Machine-learning estimates, not calculations

According to ML-r2SCAN+rVV10, an Al (001) coating on B2O3 (01−11) (remark: this method failed a lab check: a work of adhesion's change between two substrates) has an ideal work of separation (W_sep) of 0.21 J/m².
At the ML-r2SCAN+rVV10 level, the TiIr3 (110)/BiI3 (01-12) interface (remark: this method failed a lab check: work of separation) shows a separation work of 2.04 J/m².
According to ML-r2SCAN+rVV10, Fm-3m Cu(111) on Im-3m Cr(110) has a separation work of 3.78 J/m².
According to ML-r2SCAN+rVV10, the V3Sn (110)/Ag (111) interface has a separation work of 2.83 J/m².
At the ML-r2SCAN+rVV10 level, Pm-3m RbGeI3(100) on Fm-3m SrS(100) shows a separation work of 0.33 J/m².
At the ML-r2SCAN+rVV10 level, the LaSn3 (111)/Sn (110) interface shows a separation work of 1.21 J/m².
At the ML-r2SCAN+rVV10 level, I4/mcm TiSb2(101) on P-3m1 SiTe2(0001) shows a separation work of 0.85 J/m².
At the ML-r2SCAN+rVV10 level, the Au (110)/SnO2 (100) interface (remark: this method failed a lab check: work of separation) shows a separation work of 0.95 J/m².